Predictions of a model fitted to DFT:

Calculations on the (101) surface plane of Sc₃RhGa₂ intermetallic (P4/mmm, tetragonal) with ML-r2SCAN meta-GGA yield a work function of 3.59 eV.
With ML-r2SCAN meta-GGA, we obtain for SrPd₂Sn₂ intermetallic (I4/mmm, tetragonal) (remark: without LO-TO splitting) a highest-frequency Γ mode without LO–TO splitting of 167 1/cm.
With ML-r2SCAN+D3, we obtain for amorphous As18Te25S57 (remark: a learned potential made the glass) a ΔEf of 0.02 eV per atom.
Calculations on BaDyAl₂O₅ (barium dysprosium aluminum oxide) (P2₁2₁2₁, orthorhombic) with ML-r2SCAN+U and HSE06 yield an ε_inf of 3.92.
With ML-r2SCAN meta-GGA, we obtain for a single V ↔ Al site swap in V₁₂MnAl₃ intermetallic (Pmmm, orthorhombic) (charge: 0) a ΔE for site exchange of a nearby atom pair of 0.28 eV.
Calculations on Cr3Co6NiH10 (C2/m) with ML-HSE06 hybrid DFT yield a predicted energy gap of 0.00 eV.
With ML-r2SCAN+rVV10, we obtain for CsPrCdTe₃ (cesium praseodymium cadmium telluride) (Cmcm, orthorhombic) an effective hole mass of 0.54 m₀.
With ML-r2SCAN+rVV10, we obtain for amorphous Ge₀.₀₈Sb₀.₀₇Te₀.₈₅ (remark: a learned potential made the glass) an energy of formation of 0.09 eV per atom.
Calculations on V₂MnIr₃ intermetallic (Cmmm, orthorhombic) with ML-DFT (PBEsol) yield a shear modulus μ of 168 GPa.
With ML-r2SCAN, quasi-harmonic to first order, we obtain for CoNi intermetallic (P2₁2₁2, orthorhombic) a r²SCAN orientation-averaged coefficient of linear thermal expansion at 300 K of 12.2 ppm/°C.
With ML-r2SCAN, quasi-harmonic to first order, we obtain for Cu₂In₃ intermetallic (P3̄m1, trigonal) a r²SCAN orientation-averaged coefficient of linear thermal expansion at 300 K of 19.8 ppm/°C.
With ML-r2SCAN with HSE06 band edges, we obtain for Pm replacing Ca in C2S (I4/mmm, tetragonal) (at the chemical potential limit most favorable to the defect) (remark: further charges may be stable) a formation energy ΔEf with the Fermi level at the center of the bandgap of -0.44 eV.
Calculations on a film of Cu₃La on amorphous ZrO₂ with ML-r2SCAN meta-GGA (remark: a learned potential made the glass) yield a rigid work of separation of 2.85 J/m^2.
With ML-r2SCAN meta-GGA, we obtain for a film of crystalline W₃AlN₄ on amorphous HfO₂ (remark: a learned potential made the glass) a rigid work of separation of 2.11 J/m^2.
Calculations on the (10-11) surface of Ti2CdB2 (P-6m2) with ML-r2SCAN meta-GGA yield a surface energy per unit area of 2.15 J/m^2.
With an ML model of a learned potential, we obtain for amorphous As34Ge15Se34S17 a density of 3.87 g cm⁻³.
Calculations on Ba₃P₃O₁₀Cl (010) (Pca2₁, orthorhombic) (from the bulk band edges) with ML-r2SCAN meta-GGA yield a VBM depth below vacuum of 6.90 eV.
Calculations on the Zn(101̄0)/monolayer InSe junction with ML-r2SCAN+rVV10 with HSE06 band edges (remark: this method failed a lab check) yield a φBn of 0.24 eV.
With ML-r2SCAN+rVV10 with HSE06 band edges, we obtain for C2/m AlNbO4(001) on Fd-3m Si(111) an Ev(film) - Ev(substrate) of -3.92 eV.
With ML-r2SCAN meta-GGA, we obtain for Zn₂InSe₂Te (201) (C2/m, monoclinic) a surface energy per unit area of 0.30 J/m^2.
Calculations on O-terminated diamond(001) with a NbRh₃ overlayer with ML-r2SCAN with HSE06 band edges (remark: this method failed a lab check) yield a φBn of 3.40 eV.
With ML-r2SCAN meta-GGA, we obtain for VAl intermetallic (P4/mmm, tetragonal) a predicted energy gap of 0.00 eV.
Calculations on the Cu(110)/monolayer ZrS₂ junction with ML-r2SCAN+rVV10 yield an unrelaxed W_sep of 1.32 J/m^2.
With ML-r2SCAN meta-GGA, we obtain for BH₆C₇O₂F (Pna2₁, orthorhombic) an average electron effective mass of 4.0 m₀.